{"compound": "ZnCd3Te4", "space_group": "No. 121", "system": "In replacing Cd, Δμ at the growth limit of lowest defect ΔH_f", "method": "ML-r²SCAN+rVV10 with HSE06 band edges", "remark": "further charges may be stable", "formation energy with the Fermi level at midgap [eV]": 0.05}
{"compound": "TaVO5", "space_group": "P21/c", "system": "Mo on V's site, in the growth that favours it most", "method": "ML-r²SCAN with HSE06 band edges", "remark": "further charges may be stable", "formation energy with the Fermi level at midgap [eV]": -1.36}
{"compound": "HfSr2O4", "space_group": "No. 138", "system": "Cr replacing Sr", "method": "an ML model of the study of a defect (r²SCAN, against HSE06's band edges, with one trapped carrier's self-interaction removed)", "remark": "further charges may be stable", "defect formation energy (DFE) with E_F at the center of the band gap, under defect-favoring growth conditions [eV]": 1.49}
{"compound": "Nb2MnCo2NiO9", "space_group": "No. 147", "system": "Rh replacing Co, Δμ at the growth limit of lowest defect ΔH_f", "method": "ML-r²SCAN with HSE06 band edges", "remark": "further charges may be stable", "formation energy with the Fermi level at midgap [eV]": 1.20}
{"compound": "ZnMg2Te3", "space_group": "No. 9", "system": "Li replacing Mg, Δμ at the growth limit of lowest defect ΔH_f", "method": "ML-r²SCAN with HSE06 band edges", "remark": "further charges may be stable", "formation energy with the Fermi level at midgap [eV]": 0.00}
{"compound": "HfSnO4", "space_group": "No. 109", "system": "Cl interstitial, Δμ at the growth limit of lowest defect ΔH_f", "method": "ML-r²SCAN with HSE06 band edges", "remark": "further charges may be stable", "formation energy with the Fermi level at midgap [eV]": 5.68}
{"compound": "NbCu2AgTe4", "space_group": "No. 111", "system": "Sc interstitial", "method": "an ML model of the study of a defect (r²SCAN, against HSE06's band edges)", "remark": "further charges may be stable", "defect formation energy (DFE) with E_F at the center of the band gap, under defect-favoring growth conditions [eV]": 2.49}
{"compound": "NaTaS3", "space_group": "P42/nnm", "system": "interstitial S, in the growth that favours it most", "method": "ML-r²SCAN with HSE06 band edges", "remark": "further charges may be stable", "formation energy with the Fermi level at midgap [eV]": 0.65}
{"compound": "Bi4Cu3Sm3", "space_group": "No. 220", "system": "Sm-site vacancy, Δμ at the growth limit of lowest defect ΔH_f", "method": "ML-r²SCAN+rVV10 with HSE06 band edges", "remark": "further charges may be stable", "formation energy with the Fermi level at midgap [eV]": 1.72}
{"compound": "Cu2AgSbS4", "space_group": "No. 121", "system": "Sr replacing Ag, Δμ at the growth limit of lowest defect ΔH_f", "method": "ML-r²SCAN with HSE06 band edges", "remark": "further charges may be stable", "formation energy with the Fermi level at midgap [eV]": 1.47}
{"compound": "TlScMg2O5", "space_group": "No. 26", "system": "F replacing O, Δμ at the growth limit of lowest defect ΔH_f", "method": "ML-r²SCAN with HSE06 band edges", "remark": "further charges may be stable", "formation energy with the Fermi level at midgap [eV]": -0.21}
{"compound": "RbKTe", "space_group": "No. 62", "system": "Ba replacing Rb, Δμ at the growth limit of lowest defect ΔH_f", "method": "ML-r²SCAN+rVV10 with HSE06 band edges", "remark": "further charges may be stable", "formation energy with the Fermi level at midgap [eV]": -0.38}
{"compound": "Gd8Ga7AlO24", "space_group": "P-1", "system": "O vacancy, in the growth that favours it most", "method": "ML-r²SCAN with HSE06 band edges", "remark": "further charges may be stable", "formation energy with the Fermi level at midgap [eV]": 1.25}
{"compound": "BiSbO4", "space_group": "No. 52", "system": "Bi interstitial, Δμ at the growth limit of lowest defect ΔH_f", "method": "ML-r²SCAN with HSE06 band edges", "remark": "further charges may be stable", "formation energy with the Fermi level at midgap [eV]": 2.37}
{"compound": "Cd2SrO3", "space_group": "No. 63", "system": "Eu replacing Sr, Δμ at the growth limit of lowest defect ΔH_f", "method": "ML-r²SCAN with HSE06 band edges", "remark": "further charges may be stable", "formation energy with the Fermi level at midgap [eV]": -0.70}
{"compound": "TiMgO3", "space_group": "No. 161", "system": "C interstitial, Δμ at the growth limit of lowest defect ΔH_f", "method": "ML-r²SCAN with HSE06 band edges", "remark": "further charges may be stable", "formation energy with the Fermi level at midgap [eV]": 2.21}